Values estimated by a neural network for real and hypothetical materials (not first-principles results)

W3Re–amorphous Al2O3 interface by ML-r2SCAN (remark: a learned potential made the glass; this method failed a lab check) => effective work function 4.09 eV
Mg3Ba–amorphous SiO2 interface by ML-r2SCAN (remark: a learned potential made the glass; this method failed a lab check) => effective work function 2.90 eV
PdHf–amorphous ZrO2 interface by ML-r2SCAN (remark: a learned potential made the glass; this method failed a lab check) => effective work function 3.76 eV
crystalline WAlN2–amorphous ZrO2 interface, with 4.5 O/nm² at the interface by ML-r2SCAN (remark: a learned potential made the glass; this method failed a lab check) => effective work function 4.10 eV
crystalline HfNbN2–amorphous ZrO2 interface by ML-r2SCAN (remark: a learned potential made the glass; this method failed a lab check) => effective work function 3.82 eV
crystalline YZrN2–amorphous HfSiO4 interface, with 7 O/nm² at the interface by ML-r2SCAN (remark: a learned potential made the glass; this method failed a lab check) => effective work function 3.99 eV
largely disordered LaMo–amorphous HfO2 interface by ML-r2SCAN (remark: a learned potential made the glass; this method failed a lab check) => effective work function 3.33 eV
Mo3Ir on amorphous ZrO2 by ML-r2SCAN (remark: a learned potential made the glass; this method failed a lab check) => effective work function 4.13 eV
crystalline RuC–amorphous Al2O3 interface, with 7 O/nm² at the interface by ML-r2SCAN (remark: a learned potential made the glass; this method failed a lab check) => effective work function 5.20 eV
WV–amorphous HfSiO4 interface by ML-r2SCAN (remark: a learned potential made the glass; this method failed a lab check) => effective work function 4.16 eV
crystalline Ni3Al–amorphous Al2O3 interface, with 2 O/nm² at the interface by ML-r2SCAN (remark: a learned potential made the glass; this method failed a lab check) => effective work function 4.90 eV
Sr3Ta–amorphous ZrO2 interface by ML-r2SCAN (remark: a learned potential made the glass; this method failed a lab check) => effective work function 3.54 eV
Re3W on amorphous ZrO2 with 2 O/nm² between them by ML-r2SCAN (remark: a learned potential made the glass; this method failed a lab check) => effective work function 4.28 eV
crystalline W3AlN4–amorphous HfO2 interface by ML-r2SCAN (remark: a learned potential made the glass; this method failed a lab check) => effective work function 4.20 eV
crystalline AlAu–amorphous ZrO2 interface by ML-r2SCAN (remark: a learned potential made the glass; this method failed a lab check) => effective work function 3.80 eV
crystalline HfWN2–amorphous Al2O3 interface, with 7 O/nm² at the interface by ML-r2SCAN (remark: a learned potential made the glass; this method failed a lab check) => effective work function 5.10 eV
crystalline MoZrN2–amorphous HfSiO4 interface by ML-r2SCAN (remark: a learned potential made the glass; this method failed a lab check) => effective work function 3.83 eV
largely disordered Pt3Mg–amorphous Al2O3 interface, with 2 O/nm² at the interface by ML-r2SCAN (remark: a learned potential made the glass; this method failed a lab check) => effective work function 5.14 eV
MnTa–amorphous HfSiO4 interface by ML-r2SCAN (remark: a learned potential made the glass; this method failed a lab check) => effective work function 4.19 eV
Co3Be–amorphous ZrO2 interface, with 7 O/nm² at the interface by ML-r2SCAN (remark: a learned potential made the glass; this method failed a lab check) => effective work function 4.69 eV
Ta3Nb–amorphous HfSiO4 interface by ML-r2SCAN (remark: a learned potential made the glass; this method failed a lab check) => effective work function 4.12 eV
Mo3La–amorphous Al2O3 interface by ML-r2SCAN (remark: a learned potential made the glass; this method failed a lab check) => effective work function 3.44 eV
crystalline W3Ag on amorphous Al2O3 by ML-r2SCAN (remark: a learned potential made the glass; this method failed a lab check) => effective work function 4.36 eV
crystalline Zr3Tl–amorphous ZrO2 interface, with 7 O/nm² at the interface by ML-r2SCAN (remark: a learned potential made the glass; this method failed a lab check) => effective work function 3.56 eV